Machine-learning estimates, not calculations

rutile titanium dioxide (#136), substitutional Cl on the O site paired with substitutional Zr on the Ti site by ML-predicted HSE06 -> binding energy (positive if they attract) (Fermi level at mid-gap) -0.16 eV
gallium arsenide (GaAs), substitutional Ti on the Ga site paired with Ni in an interstitial position by estimated HSE06 -> binding energy (positive if they attract) (Ti_Ga(+1) + Ni_i(0) → Ti_Ga–Ni_i(+1)) 0.16 eV